| Formula | Space group | System | Method | Result |
|---|---|---|---|---|
| Sr2NO4 | Pmn2_1 | for T = 300 K | ML-r²SCAN+U | heat-capacity-weighted phonon–phonon linewidth in per cent of frequency 5.65 |
| LiYH4 | I4_1/a | - | ML-r²SCAN | energy separation ΔE to the next valence band 0.629 eV |